Values estimated by a neural network (not simulated directly):

Calculations on the point defect Zn_{Sc} in Sc2Zn5Ga2Te3Se6 in P1 (growth conditions most conducive to defect formation) with ML-r²SCAN+rVV10 with HSE06 band edges (remark: further charges may be stable) yield a midgap formation energy of 0.1 eV.
Calculations on the NbGa3(001)/Cu3TaS4(110) interface with ML-r²SCAN+rVV10 with HSE06 band edges (remark: this method failed a lab check) yield a barrier height ΦBn of 1.3 eV.
Calculations on W in dilute solid solution in 3C-Ag with ML-r2SCAN meta-GGA yield an enthalpy of dissolution of the solute from its elemental form of 3.4 eV.
With ML-r²SCAN+rVV10 with HSE06 band edges, we obtain for hexagonal MoS2(0001) deposited on Cs2SnCl6(110) an Ev(MoS2) - Ev(Cs2SnCl6) of 2.7 eV.
With ML-r2SCAN meta-GGA, we obtain for CaZr2ON2 in P4/nmm an estimated Eg of 0.0 eV.
Calculations on C on As's site in Ga5As3Se3 in Pmm2 with ML-HSE06 hybrid DFT (remark: further charges may be stable) yield a (0/-) defect level above the top of the valence band of 0.1 eV.
Calculations on LaIr5 on a CdS(0001) substrate with ML-r2SCAN meta-GGA yield an interfacial energy of -1.0 J m⁻².
With ML-HSE06 hybrid DFT, we obtain for Al2BiP (aluminum bismuth phosphide) in P3 a high-frequency dielectric constant of 10.
Calculations on Lu2O3–ZrO2–HfO2 glass (39.9 mol% Lu2O3, 32.2 mol% ZrO2, 28 mol% HfO2) with ML-r²SCAN+rVV10 (remark: a learned potential made the glass) yield an E-modulus of 131 GPa.
With an ML model of a learned potential, we obtain for Si0.41Al0.37Y0.22O0.92N0.52 glass a dens. of 3.5 g/cm^3.
Calculations on Li(NH3)2Br in C2/c with ML-r²SCAN+rVV10 yield an effective mass of holes of 5 m0.
Calculations on Cmce Bi2TeO6(010) on Pbcn CaNb2O6(100) with ML-r²SCAN+rVV10 with HSE06 band edges yield an Ev(Bi2TeO6) - Ev(CaNb2O6) of 0.3 eV.
Calculations on C16H14Cl2OS2 in C2 with ML-HSE06 hybrid DFT yield an estimated Eg of 3.7 eV.
Calculations on Pt2TiO6 in Pnn2 with ML-HSE06 hybrid DFT yield a static εr of 21.
Calculations on Dy2(CN2)NBr in Cmmm with ML-r²SCAN+rVV10 (remark: 4f levels left out) yield an estimated Eg of 2.1 eV.
Calculations on the (20-1) surface of Bi3AlSe6 in C2/m with ML-r²SCAN+rVV10 yield an E_surf of 0.2 J m⁻².
With ML-r2SCAN meta-GGA, we obtain for the (130) surface of Zr3AgS (zirconium silver sulfide) in Cmcm a work function φ of 3.8 eV.
Calculations on SiO2–Al2O3–B2O3 glass (76.5 mol% SiO2, 13 mol% Al2O3, 10.5 mol% B2O3) with ML-r²SCAN+rVV10 (remark: a learned potential made the glass) yield a dens. of 2.2 g/cm^3.
Calculations on the (111) surface of Li4Ho2CuH4I7 in Cm with ML-r²SCAN+rVV10 yield an E_surf of 0.3 J m⁻².
Calculations on C8H7Br3N2O3 in P-1 with ML-r²SCAN+rVV10 yield a me* of 6 m0.
Calculations on the Al2O3–crystalline Mo3HfN4 interface, with 2 O/nm² at the interface with ML-r2SCAN meta-GGA (remark: a learned potential made the glass; this method failed a lab check) yield a gate electrode EWF of 4.3 eV.
Calculations on Ni2MnGeO6 in P-1 with ML-r²SCAN+U (remark: without LO-TO splitting) yield a top zone-centre optical mode of 726 1/cm.
Calculations on the Mg(0001)/SnSe2 monolayer contact with ML-r²SCAN+rVV10 yield an unrelaxed W_sep of 6.5 J m⁻².
With ML-r2SCAN meta-GGA, we obtain for In2Mo2BrO8F in P-1 a me* of 3 m0.
With ML-r2SCAN meta-GGA, we obtain for Hf5Ti11O32 in I-4m2 a Tr(κL)/3 of the isotopically pure material at 300 K (BTE, r2SCAN functional) of 2.4 W/m-K.
With ML-r2SCAN meta-GGA, we obtain for amorphous Zr43Si28Hf20La9 oxide (remark: a learned potential made the glass) a static relative permittivity of 16.
Calculations on the (21-30) surface of Y-Nb-Ir compound Y2NbIr3 in P6_3/mmc with ML-r2SCAN meta-GGA yield an E_surf of 2.0 J m⁻².
Calculations on monolayer ZrSe2 on Ir(111) with ML-r²SCAN+rVV10 with HSE06 band edges (remark: this method failed a lab check) yield a barrier height ΦBn of 0.5 eV.
With ML-r²SCAN+rVV10, we obtain for Ga2O3–MgO–WO3–GeO2 glass (17.6 mol% Ga2O3, 31.8 mol% MgO, 25.9 mol% WO3, 24.7 mol% GeO2) (remark: a learned potential made the glass) a dens. of 5.0 g/cm^3.
Calculations on Y8V14Zn7Ge3N8 in Pm with ML-r2SCAN meta-GGA yield an incompressibility of 126 GPa.
Calculations on the (11-23) surface of Sr2AlNbO6 (strontium aluminum niobium oxide) in P6_3/mmc with ML-r2SCAN meta-GGA yield an E_surf of 1.4 J m⁻².
Calculations on the (10-10) surface of Co-Ti compound CoTi in P6/mmm with ML-r2SCAN meta-GGA yield a work function φ of 4.0 eV.